formula, theory, Gibbs free energy of grain boundary segregation [eV]
solid solution of yttrium in copper at a temperature of 400 K, ML-r2SCAN, -1.47
I in hcp Co at 500 K, ML-r2SCAN, -1.17